Estimates, from a fitted model

# ML-estimated band gap [electron-volts]; ML-estimated T_m [kelvin]; ML-estimated heat of formation [eV/atom]; ML-estimated shear modulus [GPa]; ML-estimated Debye temperature θ_D [kelvin]
Zn2SnS3 is 1.99 1089 -0.74 25 266
Pd0.4Mn0.6O is 1.42 1695 -1.55 50 391
Sr2LaSbO6 is 4.04 2318 -2.96 59 417
cubic Mg0.7Cd0.3S (Fm-3m) is 3.75 1556 -1.40 37 375
TlGaP2S6 is 2.79 875 -0.53 11 190
Al6Te10Ce is 1.50 1239 -0.80 15 187
Li2GePb2Se6 is 1.38 905 -0.67 13 169
K0.2Cs0.8SbS2O8 is 4.61 777 -1.68 14 242
TeW3S7Cl6 is 1.76 648 -0.65 9 162
AlAsBr3 is 2.85 442 -0.97 6.2 136
Cs2PtI5.76F0.24 is 1.24 742 -0.96 6.3 105
LiNiBO3 is 4.08 1596 -2.18 63 640
CrGeTe2.88S0.12 is 0.40 1011 -0.29 18 200
Ba2.91Sr0.09Bi2TeO9 is 2.33 1587 -2.11 45 304
SnBi2O4 is 2.22 1267 -1.43 35 249
Fe0.98Ge0.02Se is 0.89 1223 -0.35 19 202
Rb0.2Ag0.8F is 3.03 749 -1.46 11 178
monoclinic Gd4Ti0.95Mn0.05Se4O4 (C2/m) is 0.32 1824 -2.85 38 270
Sc2ZnO4 is 5.06 2346 -3.33 78 600
Rb2Sr3(P2O7)2 (P212121) is 6.76 1435 -2.96 26 357
Tl4PbSe2.97S0.03 is 0.35 900 -0.39 15 125
Al2SnO4 is 3.92 1507 -2.81 42 429
Rb2MnNb2Se11 is 1.20 1014 -0.80 10 162
Nd1.97Sm0.03Se3 is 1.83 1950 -2.16 33 243
KSbAs2S6 is 2.08 710 -0.43 10 189
LiCaSb is 1.36 1471 -1.03 31 303
KCa2TlBr2O3 is 3.83 1151 -2.20 16 204
LiCu3CrTe4 is 0.66 991 -0.34 15 186
Ge0.53TePb0.47 is 0.48 822 -0.27 14 153
SrZnTe0.03Se0.97O is 2.86 1599 -2.02 29 282
Na3Cu2PO6 is 2.43 1256 -1.89 29 404
Lu0.44Ho0.56VO4 is 3.67 2009 -3.16 54 410